Estimates, from a fitted model

# ML-estimated fundamental gap [electronvolts]; ML-estimated thermal conductivity λ [W/(m K)]; ML-estimated volume per atom [Å³]; ML-estimated melting point T_m [K]; ML-estimated static relative permittivity
NiVSe2 | 0.25 2.51 16.45 1299 18.1
Li0.9Zn0.1Ge1.92Ga0.08N3 | 3.7 16.0 11.34 1598 9.3
Co2C9O12 | 4.3 4.61 15.56 580 3.63
KGeBiO4 | 3.5 1.39 16.65 1146 14.1
SrGeN2 | 3.4 6.8 14.65 1807 14.9
OsGe2 (osmium digermanide) (Pnnm) | 0.47 7.6 15.59 1590 34.1
KGaS2 (potassium thiogallate) | 3.7 2.77 24.9 1174 8.5
Cs2AgBi0.75Sb0.25Br6 | 2.1 0.341 36.1 815 13.3
Na0.6SrYCu0.4Se3 | 2.3 1.22 25.5 1448 12.7
CeCuS3 | 1.2 1.61 20.4 1332 16.0
HfZr0.4Sn0.6O4 | 4.9 5.7 11.70 2371 20.4
F-43m Cs6P0.85As0.15S5Cl | 3.0 0.431 37.1 941 7.3
V0.8Sb0.2PS | 0.41 4.11 16.08 1381 18.0
C2/m Nd1.32Bi0.68S3 | 1.3 0.87 23.5 1578 36.8
AlV0.92Nb0.08Te2O8 | 2.9 2.03 13.14 1103 20.0
ErAgTe2 | 1.2 0.92 28.9 1354 16.6